Surrogate-model predictions

Within ML-estimated HSE06, the Zr monovacancy and one La atom in place of a host Zr atom side by side in HfZrO4 in Pc (an ordered alloy) is found to have an energy lowering upon pairing, La_Zr(-1) + v_Zr(0) → La_Zr–v_Zr(-1) of 0.87 eV.

An In atom occupying a Sn site paired with a Co atom at an interstitial site in rutile SnO2 was studied in ML-predicted HSE06 (remark: shallow levels aren't counted), where its +2/+1 level, VBM-referenced equals 0.84 eV.

Substitutional W on the B site as a nearest neighbour of the P_N substitutional defect in c-BN was studied in estimated HSE06 (remark: shallow levels aren't counted), where its transition level above valence band (+1/0) equals 4.23 eV.

Ga substituting for O directly beside Li at an interstitial site in B4 ZnO was studied in ML-estimated HSE06 (remark: shallow levels aren't counted), where its ε(+2/0) above the valence band maximum equals 1.31 eV.

Zr migration by the interstitial mechanism in Si in Fd-3m (diamond-cubic, charge +2) was studied in ML-predicted r2SCAN, where its long-range migration barrier equals 1.86 eV.

Within ML-estimated HSE06, the first-neighbour pair formed by the Re-on-Ti substitution and a single Ga atom replacing Ti in anatase TiO2 in I41/amd is found to have a binding energy of the complex formed via Ga_Ti(-1) + Re_Ti(+3) → Ga_Ti–Re_Ti(+2) of 0.45 eV.

The F-on-O substitution and the Be interstitial side by side in HfO2 in Pca21 was studied in estimated HSE06 (remark: shallow levels aren't counted), where its position of the -1/-3 level above the VBM equals 5.43 eV.

A nearest-neighbor pair of an extra, interstitial copper atom and interstitial copper in zinc-blende GaP in F-43m was studied in ML-predicted HSE06, where its binding energy (positive if they attract) (Cu_i(+1) + Cu_i(+1) → Cu_i–Cu_i(+2)) equals -0.11 eV.

Within ML-predicted HSE06, the nearest-neighbour pair of W substituting for In and substitutional Sr on the In site in bixbyite In2O3 is found to have a binding energy of the neutral pair of 3.32 eV.

Interstitial titanium diffusion in Si2N2O in Cmc21 (orthorhombic, charge +3) was studied in estimated r2SCAN, where its rate-limiting migration barrier equals 0.98 eV.

Within ML-HSE06, the first-neighbour pair formed by one Br atom in place of a host N atom and the Be interstitial in wurtzite GaN in P63mc (remark: shallow levels aren't counted) is found to have an energy of the +4/+2 transition above the valence band top of 1.98 eV.

Within surrogate HSE06, a nearest-neighbor pair of a vacancy on the Zn site and Y at an In site in InGaZnO4 in P2/m (an ordered alloy) is found to have a binding energy of the complex formed via Y_In(0) + v_Zn(-2) → Y_In–v_Zn(-2) of 0.1 eV.